Q: What does ML-r2SCAN give for the Ag2 Ga3 Mg1 Sn1 Te22 Y9 (0 0 1) surface (I-42m, #121)?
A: The ionization potential (IP) is 5.45 eV.

Task: estimate the ML-r2SCAN result for the (001) surface of BaRh2SnO6 (Cmcm).
Answer: ionization potential (IP) 1.72 eV

Q: What does ML-r2SCAN give for the In1 K1 O4 Sn1 (0 0 1) surface (P2<sub>1</sub>/c, #14)?
A: The ionization potential (IP) is 3.35 eV.

Task: estimate the ML-r2SCAN result for the Mg4 S5 Zn1 (1 1 2) surface (I-4m2, #119).
Answer: ionization potential (IP) 6.50 eV

Q: What does ML-r2SCAN give for the Hf1 O4 Sn1 (0 1 0) surface (C2/c, #15)?
A: The ionization potential (IP) is 7.77 eV.

Task: estimate the ML-r2SCAN result for the Hf1 O6 Sn2 Ti1 (0001) surface (R3m, #160).
Answer: ionization potential (IP) 5.34 eV

Task: estimate the ML-r2SCAN result for the Ca1 Fe1 Ga1 O4 (1 -1 0) surface (P-1, #2).
Answer: ionization potential (IP) 5.07 eV

Task: estimate the ML-r2SCAN+U result for the (0 0 1) surface of V<sub>2</sub>O<sub>5</sub> (vanadium pentoxide) (P2<sub>1</sub>2<sub>1</sub>2<sub>1</sub>, #19).
Answer: ionization potential (IP) 8.71 eV

Q: What does ML-r2SCAN give for the (011) surface of KBa2VO5 (Immm)?
A: The ionization potential (IP) is 3.67 eV.

Q: What does ML-r2SCAN+U give for the (100) surface of Ba2Ca2LaSc5O13 (Ima2)?
A: The ionization potential (IP) is 4.85 eV.

Task: estimate the ML-r2SCAN+rVV10 result for the Cd1 Li1 Rb1 Si1 Te4 (1 0 0) surface (I-4, #82).
Answer: ionization potential (IP) 5.47 eV

Q: What does ML-r2SCAN give for the S9 Si5 Te1 (1 0 -1) surface (P-1, #2)?
A: The ionization potential (IP) is 6.02 eV.

Task: estimate the ML-r2SCAN+rVV10 result for the Cd1 O13 Sc2 Tl6 Zr3 (1 0 5) surface (I4mm, #107).
Answer: ionization potential (IP) 5.00 eV

Q: What does ML-r2SCAN give for the (010) surface of Li2SrTiO4 (Pmn21)?
A: The ionization potential (IP) is 5.95 eV.

Task: estimate the ML-r2SCAN result for the (01-12) surface of In4Cr2O9 (P-3c1).
Answer: ionization potential (IP) 5.04 eV

Task: estimate the ML-r2SCAN+rVV10 result for the Be2 In1 N4 Sb1 (1 -1 0) surface (P-1, #2).
Answer: ionization potential (IP) 5.29 eV

Task: estimate the ML-r2SCAN+rVV10 result for the As4 Ga2 In2 Se1 Zn1 (0 1 0) surface (Cm, #8).
Answer: ionization potential (IP) 5.23 eV

Q: What does ML-r2SCAN+rVV10 give for the As2 Ge2 Se5 (0001) surface (P-3m1, #164)?
A: The ionization potential (IP) is 5.22 eV.

Task: estimate the ML-r2SCAN+U result for the (1-10) surface of LiNiAsO4 (P1).
Answer: ionization potential (IP) 6.61 eV

Q: What does ML-r2SCAN give for the Cu1 La2 S5 Sc1 (1 0 0) surface (Cmc2<sub>1</sub>, #36)?
A: The ionization potential (IP) is 4.96 eV.

Task: estimate the ML-r2SCAN+rVV10 result for the Cs2 Ge1 I4 (0 1 0) surface (Fmm2, #42).
Answer: ionization potential (IP) 5.08 eV

Q: What does ML-r2SCAN give for the perovskite lanthanum lutetium oxide (1 2 1) surface?
A: The ionization potential (IP) is 5.61 eV.

Task: estimate the ML-r2SCAN+rVV10 result for the (0 0 1) surface of MoF<sub>4</sub> (molybdenum tetrafluoride) (I4/mmm, #139).
Answer: ionization potential (IP) 7.35 eV

Task: estimate the ML-r2SCAN result for the (100) surface of Hf3Ta4Nb2O21 (Pa-3).
Answer: ionization potential (IP) 8.02 eV